Estimated by a model fitted to DFT

When diffusion of the Mo_Al-V_Al complex in AlN (charge state 0) is calculated with ML-HSE06, the migration barrier is 3.14 eV. When Co migration by the interstitial mechanism in ZnSe (F-43m) (zinc-blende, charge +3) is calculated with estimated r2SCAN, the migration barrier is 0.97 eV. We ran ML-predicted r2SCAN on beryllium diffusing interstitially in ZrO2 (P42/nmc) (tetragonal, charge state +2) and found that its migration barrier is 1.12 eV. We ran estimated r2SCAN on tungsten diffusing interstitially in HfO2 (Pca21) (polar orthorhombic, charge state +3) and found that its migration barrier is 2.83 eV. When titanium diffusing interstitially in YOF (R-3m) (rhombohedral, charge state +4) is calculated with estimated HSE06, the migration barrier is 2.21 eV. We ran estimated HSE06 on S migration by the interstitial mechanism in GaAs (F-43m) (zinc-blende, charge -2) and found that its migration barrier is 1.1 eV. When selenium diffusing interstitially in Al2O3 (C2/m) (θ-phase, charge state +2) is calculated with ML-predicted HSE06, the migration barrier is 0.7 eV. We ran ML-r2SCAN on gallium diffusing interstitially in MgO (charge state -1) and found that its migration barrier is 0.83 eV. When arsenic diffusing interstitially in SnO2 (P42/mnm) (rutile, charge state -1) is calculated with surrogate r2SCAN, the migration barrier is 1.01 eV. We ran ML-estimated HSE06 on zirconium diffusing interstitially in ZnS (F-43m) (zinc-blende, charge state +1) and found that its migration barrier is 1.55 eV. We ran ML-estimated r2SCAN on diffusion of the P_Co-V_Co complex in Co (P63/mmc) (hcp) and found that its migration barrier is 0.83 eV. When Sr migration by the interstitial mechanism in SiC (P63mc) (4H, charge +2) is calculated with ML-predicted HSE06, the migration barrier is 2.42 eV. When diffusion of the Se_O-V_O complex in ZnO (charge state 0) is calculated with ML-HSE06, the migration barrier is 2.9 eV. We ran ML-predicted HSE06 on antimony diffusing interstitially in Cu2O (Pn-3m) (cuprite, charge state -1) and found that its migration barrier is 0.53 eV. We ran surrogate r2SCAN on copper diffusing interstitially in Y2O3 (Ia-3) (bixbyite, charge state +2) and found that its migration barrier is 0.93 eV. We ran ML-estimated r2SCAN on Sb migration by the interstitial mechanism in CaF2 (Fm-3m) (fluorite-type, charge -1) and found that its migration barrier is 0.72 eV.